Estimates from a network trained on simulations for possibly hypothetical materials:

compound	space group	functional	bulk modulus [GPa]
Sc2Mg2SeS4	P-3m1, #164	ML-r2SCAN+rVV10	57